A fitted model's guesses.

We ran ML-r2SCAN+rVV10 on FePt(001) (P4/mmm) with a MoS$_2$(0001) (P6$_3$/mmc) overlayer (remark: this method failed a lab check) and found that its work of separation per unit area is 1.61 J m⁻².
We ran ML-r2SCAN on orthorhombic SnHfCuO$_5$ (P2$_1$2$_1$2$_1$, No. 19) and found that its effective mass of electrons is 9.4 m₀.
We ran ML-r2SCAN on HfTiAg (P4/nmm) and found that its plasma frequency is 3.24 eV.
We ran ML-r2SCAN on a (107) slab of tetragonal Al$_2$OsFe$_2$ (I4/mmm, No. 139) and found that its surface formation energy is 2.30 J m⁻².
We ran ML-r2SCAN+rVV10 on single-layer GaSe supported on Ir(100) and found that its work of separation without relaxation is 1.24 J m⁻².
When monoclinic Pd$_2$RuCoLa$_8$ (P2/m, No. 10) is calculated with ML-r2SCAN, the modulus of elasticity in shear is 13.4 GPa.
We ran ML-HSE06 on Sn on In's site in Sr3In2As4 (Pnnm) (remark: further charges may be stable) and found that its (1+/0) thermodynamic transition level above the valence band edge is 0.89 eV.
We ran ML-DD-r2SCANH on tetragonal BeCa$_3$S$_4$ (I$\bar{4}$2m, No. 121) and found that its estimated band-gap energy is 4.88 eV.
We ran ML-r2SCAN on orthorhombic Zn$_4$Si$_2$O$_{10}$ (Imm2, No. 44) and found that its estimated band-gap energy is 2.89 eV.
We ran ML-r2SCAN with HSE06 band edges on a substitutional chlorine impurity at the oxygen site in monoclinic Ag$_2$TeO$_2$ (P2$_1$/m, No. 11) (in the growth that favours it most) (remark: further charges may be stable) and found that its formation energy ΔE$_f$ with the Fermi level at the center of the bandgap is 1.57 eV.
When CeSbSe3 (P21/m) is calculated with ML-r2SCAN+rVV10, the formation energy is -1.23 eV/atom.
When monoclinic Ta$_2$Ca$_2$BaO$_8$ (C2, No. 5) is calculated with ML-r2SCAN, the ε$_{inf}$ is 3.68.